Output of a DFT surrogate for possibly hypothetical materials (not calculations).

1. a-Zn0.38Zr0.26Sn0.24Ga0.12O1.56: ML-r2SCAN+rVV10 (remark: a learned potential made the glass) elastic modulus 117 GPa